# Values estimated by a neural network for materials that may not exist (not first-principles results)

Q: What does ML-r2SCAN give for Ga3Si4Ge4Te10 in P-3m1?
A: The ρ_0λ product is 192 ×10⁻¹⁶ Ω m².

Task: estimate the ML-r2SCAN+rVV10 result for GaAgTeSe in Cc.
Answer: lattice vibrational free energy at 600 K -215 meV/atom